Calculated results with some random noise added

quartz (SiO2) (P3221), B–Mg complex (BSi–MgSi) by approximate HSE06 (remark: B_Si–Mg_Si(-3) may not be converged) → complex binding energy (B_Si⁻¹ + Mg_Si⁻² ⇌ (B_Si–Mg_Si)⁻³, energy released on pairing) -2.24 eV
m-HfO2, Al–Ba complex (AlHf–BaHf) by approximate HSE06 (remark: the host may rearrange around Al_Hf–Ba_Hf(-1)) → ε(-1/-3) − Ev 2.53 eV